{"compound": "GaSb/MgS0.6875Se0.3125 on In0.25Ga0.75As(110)", "method": "ML-HSE06 with spin–orbit coupling", "remark": "this method failed a lab check", "hole barrier from the first layer into the second [eV]": 2.54}
{"compound": "CsAu2Zn", "space_group": "P4/mmm", "system": "(001) surface", "method": "ML-RPBE", "adsorption energy of CO by RPBE [eV]": -0.14}
{"compound": "Ca6HfO8", "space_group": "Fm-3m", "system": "F on O's site", "method": "ML-HSE06", "remark": "further charges may be stable", "transition level above valence band (+1/0) [eV]": 5.58}
{"compound": "Ba₂SiSe₄", "space_group": "No. 11", "system": "H interstitial defect, at the defect's most favorable μ limit", "method": "ML-r2SCAN+rVV10 with HSE06 band edges", "remark": "further charges may be stable", "formation energy with Fermi level in mid gap [eV]": 1.78}
{"compound": "InPO₃", "space_group": "No. 14", "method": "ML-r²SCAN", "static dielectric constant": 15.0}
{"compound": "Ta₆Ti₄Te₉Se₅O₆", "space_group": "No. 2", "method": "ML-DD-RSH-CAM with spin-orbit coupling", "predicted band gap [eV]": 0.45}
{"compound": "1L HfS₂ in contact with Mo (110)", "method": "ML-r2SCAN+rVV10", "unrelaxed work of separation [J/m²]": 2.07}
{"compound": "(001)-oriented Ru₆Ga₂B surface", "space_group": "No. 58", "method": "ML-r²SCAN", "work function [eV]": 4.59}
{"compound": "(112)-oriented PdNi₃Ir₄ surface", "space_group": "No. 139", "method": "ML-r²SCAN", "work function [eV]": 5.00}
{"compound": "NiNb2O6", "space_group": "Pbcn", "system": "Al on Ni's site", "method": "ML-r2SCAN with HSE06 band edges", "remark": "further charges may be stable", "transition level above valence band (+1/0) [eV]": 3.61}
{"compound": "Y₂AlTe", "space_group": "No. 63", "system": "neutral Te vacancy, Te-rich regime", "method": "ML-r²SCAN", "formation energy [eV]": 4.13}
{"compound": "Ag(001) on Si-ended RuSi(111) (caesium chloride structure)", "method": "ML-r2SCAN+rVV10", "remark": "this method failed a lab check", "work of separation [J/m²]": 2.21}
{"compound": "Ni₂NbCu", "space_group": "No. 160", "method": "ML-r²SCAN", "remark": "without LO-TO splitting", "highest zone-center phonon [cm⁻¹]": 270}
{"compound": "LaRhGe", "space_group": "No. 198", "method": "ML-PBEsol", "phonon-limited resistivity at 300 K [μΩ cm]": 85}
{"compound": "(0001)-oriented ScGe₂ surface", "space_group": "No. 180", "method": "an ML model of the study of adsorption in HSE06+D4 (starting from r2SCAN's structures)", "adsorption energy of H by HSE06+D4 [eV]": -0.09}
{"compound": "GeWN2", "space_group": "Pnma", "system": "(103) surface", "method": "ML-r²SCAN", "work function [eV]": 4.56}
{"compound": "N₄Pd₂C", "space_group": "No. 227", "system": "Pd–N antisite pair, charge: 0", "method": "ML-r²SCAN", "energy to exchange two nearby atoms [eV]": 3.55}
{"compound": "a-Na₀.₈Al₀.₂O₀.₇", "method": "ML-r2SCAN+rVV10", "remark": "a learned potential made the glass", "density [g/cm³]": 2.80}
{"compound": "(431)-oriented Li₃Ag₃P₂S₈ surface", "space_group": "No. 1", "method": "ML-r2SCAN+rVV10", "ionization energy [eV]": 5.69}
{"compound": "a-SiO₂-HfO₂-ZrO₂-Al₂O₃ (42.3 mol% HfO₂, 11.3 mol% ZrO₂ and 3.1 mol% Al₂O₃, balance SiO₂)", "method": "ML-r2SCAN+rVV10", "remark": "a learned potential made the glass", "formation energy [eV/atom]": -3.33}
{"compound": "BaCuF₆", "space_group": "No. 12", "method": "ML-HSE06", "electronic permittivity": 3.46}
{"compound": "(01-12)-oriented NiGeF₆ surface", "space_group": "No. 148", "system": "from the bulk band edges", "method": "ML-r2SCAN+U", "ionization energy [eV]": 10.04}
{"compound": "Hf₀.₆Y₀.₄O₁.₈ on SiGe", "method": "ML-r2SCAN with hybrid band edges", "remark": "a learned potential made the glass; this method failed a lab check", "electron barrier [eV]": 2.11}
{"compound": "Si", "space_group": "No. 194", "system": "Co interstitial defect, at the defect's most favorable μ limit", "method": "ML-r2SCAN with HSE06 band edges", "remark": "further charges may be stable", "formation energy with Fermi level in mid gap [eV]": 2.71}